Predictions of a model fitted to DFT for possibly hypothetical materials

Crystal; Theory; Remark; E_c(Al₀.₂₅Ga₀.₇₅As) - E_c(Al₀.₃₇₅Ga₀.₆₂₅As) [eV]
AlGaAs (Al fraction 0.375)/AlGaAs (Al fraction 0.25) heterostructure (substrate: In₀.₅Al₀.₅As₀.₃₁₂₅P₀.₆₈₇₅(110)); ML-HSE06 with spin–orbit coupling; this method failed a lab check; -0.13